Estimates, from a fitted model

At room temperature the ML-estimated Debye temperature θ_D of YbTi2 [Fd-3m] is approximately 255 kelvin.
At room temperature the ML-estimated thermal conductivity k of Zn2SO (space group F-43m) is approximately 0.114 W/(cm K).
At room temperature the ML-estimated energy gap of Gd2Mg0.2CrFe0.8O6 is approximately 2.10 eV.
At room temperature the ML-estimated ionization energy of Rb3Sc2Br9 is approximately 7.20 eV.
At room temperature the ML-estimated dielectric constant of SbCo3S6 is approximately 17.
At room temperature the ML-estimated energy gap of Pb0.9Ba0.1S is approximately 0.75 eV.
At room temperature the ML-estimated energy gap of Sr2Sn0.5Pb0.5Se3F2 is approximately 2.06 eV.
At room temperature the ML-estimated Debye temperature θ_D of Gd7Ag3 [I-43m] is approximately 162 kelvin.
At room temperature the ML-estimated dielectric constant of HoTiNbO6 (Pbcn) is approximately 25.
At room temperature the ML-estimated energy gap of Cs2NaI3O9 is approximately 3.99 eV.
At room temperature the ML-estimated elastic constant C13 of Nd2Cr2Ge7 is approximately 42 GPa.
At room temperature the ML-estimated volume per atom of Ca2MgAs2O8 is approximately 12.7 Å³.